These calculated values have been blurred a little, so none is exact.

The approximate HSE06 data give the transition level above valence band (-2/-3) for F on O's site next to a vacancy of O in cubic Y2O3 (Ia-3) (remark: at or just beyond a band edge in HSE06) as about 5.47 eV.
Note that the approximate r²SCAN+rVV10 with HSE06 band edges conduction offset (film less substrate) for P4/nmm PrSF(001) on P4/nmm LaOF(001) (remark: 4f levels left out) is about -3.9 eV.
Within the approximate HSE06 approximation, the transition level below conduction band (+2/+1) for a complex of a substitutional Mg atom and a substitutional Sn atom (Mg_{C}–Sn_{C}) in carbon (C) (Fd-3m) takes the value 5.14 eV.
What does approximate r²SCAN give for the segregation energy (from the interior of Al0.25Ga0.75As) of In in place of Al or Ga at the interface of Al0.25Ga0.75As on GaAs(001) (1.56×10¹⁴ per cm²)? about -0.01 eV.
With exchange and correlation described by approximate HSE06, the metastable transition level above valence band (+3/+2) for a complex of As on the Ge site and N on the O site (As_{Ge}–N_{O}) in rutile germanium(IV) oxide is 0.3 eV.
For the segregation energy (from the interior of AlN) of substitutional Sn on the Al or Ga site at the AlN/GaN(0001) heterointerface (incorporated dose: 2.85x10^14 at/cm2), approximate r²SCAN yields about -0.2 eV.
The approximate r²SCAN (VASP, relaxed, force limit: 0.01) number for the shift of the electron barrier of the As_Si defect coordinated to 3 Ti and 3 Si at site 4 in plane 2 of Si/a-Ti0.50Si0.50 junction sample 17 is about -0.18 eV.
The short answer is that the approximate r²SCAN segregation energy at the deepest site for Pd in Au at 750 K is about -0.31 eV.
What does approximate r²SCAN give for the segregation energy (from the interior of Si) of Li as an interstitial at the interface of GaP on Si(001) (0.84×10¹⁴ per cm²)? about 0.00 eV.
With exchange and correlation described by approximate r²SCAN, the activation energy of diffusion for vacancy-assisted diffusion of substitutional Si on Ti sites in hcp titanium is about 2.9 eV.
For vacancy-assisted diffusion of substitutional Ca on Y sites in rhombohedral yttrium oxide fluoride (-4 charge state) (remark: The guest and the vacancy have formal charges of one sign, so they may repel, and be kept together only by the definition), the top of the highest hop in which the guest moves at the approximate HSE06 level of theory is about 2.4 eV.
The segregation energy at the deepest site that approximate r²SCAN assigns to Sb in Au at 600 K is about -0.56 eV.
